{"compound": "tetragonal Sr2CaH6O6", "space_group": "I4/m", "method": "ML-r²SCAN+U+rVV10", "bulk modulus [GPa]": 59}
{"compound": "Rb2Eu3CdO6F", "space_group": "P-1", "method": "ML-r2SCAN meta-GGA", "bulk modulus [GPa]": 80}